ML estimates for real and hypothetical materials (not simulated directly)

ML-r²SCAN run on VCoBi (Pnma) finished: predicted energy band gap = 0.00 eV
ML-r2SCAN+rVV10 run on TeRh₃As₂Se₆ (P1) finished: predicted energy band gap = 0.00 eV
ML-r²SCAN run on HfSnSe3 (P21/m) finished: predicted energy band gap = 0.51 eV
ML-r²SCAN run on ScRh₂Si₃ (I4/mmm) finished: predicted energy band gap = 0.00 eV